Predictions of a model fitted to DFT for real and hypothetical materials (not simulated directly)

ML-HSE06 hybrid DFT predicts that Hg3Cu2S4 (space group P21/c, No. 14) has an optical polarizability of 31 Å³ per formula unit.